Machine-learning estimates, not calculations

RuAl(110) on BaO-ended BaZrO3(001) (cubic perovskite structure) by estimated r2SCAN+rVV10 (remark: this method failed a lab check: a work of adhesion's change between two substrates) → ideal work of separation (W_sep) 0.98 J m-2
Ce(001) on VB(101) (CrB structure) by estimated r2SCAN+rVV10 (remark: this method has passed no lab check, and failed one on pairs that react) → ideal work of separation (W_sep) 3.46 J m-2